Values estimated by a neural network for materials that may not exist (not calculations)

## Pm-3m Ti3InN(111) on F-43m BeS(111)A, fit 3
ML-r2SCAN+rVV10 with HSE06 band edges results
remark: this method failed a lab check
n-type barrier height: 1.11 eV

## I41md NbP(001) on P-3m1 BaMg2P2(10-11)
ML-r2SCAN+rVV10 with HSE06 band edges results
remark: this method failed a lab check
n-type barrier height: 0.09 eV

## tetragonal V5Si3(110)/tetragonal Cu2CdSiTe4(001) Schottky contact
ML-r2SCAN+rVV10 with HSE06 band edges results
remark: this method failed a lab check
n-type barrier height: 0.69 eV

## P63/mmc Os(0001) on P-3m1 Ge2Sb2Te5(0001)
ML-r2SCAN+rVV10 with HSE06 band edges results
remark: this method failed a lab check
n-type barrier height: -0.02 eV

## hexagonal Tl(10-10)/cubic BN(110) Schottky contact
ML-r2SCAN+rVV10 with HSE06 band edges results
remark: this method failed a lab check
n-type barrier height: 1.75 eV

## cubic TiIr3(111)/rhombohedral InF3(0001) Schottky contact
ML-r2SCAN+rVV10 with HSE06 band edges results
remark: this method failed a lab check
n-type barrier height: 0.93 eV

## tetragonal TiAl(101)/hexagonal LaSeF(0001) Schottky contact
ML-r2SCAN+rVV10 with HSE06 band edges results
remark: this method failed a lab check
n-type barrier height: -0.09 eV

## cubic NdSe(100)/cubic KBr(100) Schottky contact
ML-r2SCAN+rVV10 with HSE06 band edges results
remark: this method failed a lab check; 4f levels left out
n-type barrier height: 0.60 eV